K7BaY2B15O30 (R32, #155), temp. 300 K
functional: ML-r²SCAN
κ_lat without phonon-isotope scattering: 0.82 W/m·K

Tl2MoSe4 (I-42m, #121), (102) facet, from the bulk band edges
functional: ML-HSE06
VBM depth below vacuum: 5.73 eV

NaLaSe2 (Pmmn, #59)
functional: ML-r²SCAN
predicted electronic band gap: 2.30 eV

Ba2H3I (P-3m1, #164), (0001) facet
functional: ML-r²SCAN
E_surf: 0.34 J/m²

Al0.51Si0.39Ti0.05Sc0.05OxNy glass (N/(N+O) = 0.3)
functional: an ML model of a learned potential
specific mass: 2.89 g/cm3

silver sulphide (P4_32_12, #96), substitutional Cd on the Ag site (CdAg), under the most favorable growth conditions for the defect
functional: ML-r2SCAN with HSE06 band edges
remark: further charges may be stable
formation energy ΔE_f with the Fermi level at the center of the bandgap: 0.46 eV

Hf6IrAu (Pm-3), (210) surface
functional: ML-r²SCAN
electron work function: 3.86 eV

Cu3As8GeS16 (R3m, #160)
functional: ML-r²SCAN
formation energy: -0.16 eV/atom

La3IrC4 (C2/m, #12)
functional: ML-r2SCAN+rVV10, quasi-harmonic to first order
α_V/3 at 300 K (r2SCAN): 7.2 ppm/°C

HgZnSi2As4 (I-42m, #121), temp. 300 K
functional: ML-r2SCAN+rVV10
κ_lat without phonon-isotope scattering: 5.5 W/m·K

Sr4Ca2Sn3Te4Se8 (P21)
functional: ML-r2SCAN+rVV10
predicted electronic band gap: 1.45 eV

monolayer BiOBr on Os(0001)
functional: ML-r2SCAN+rVV10 with HSE06 band edges
remark: this method failed a lab check
n-type Schottky barrier height: -0.36 eV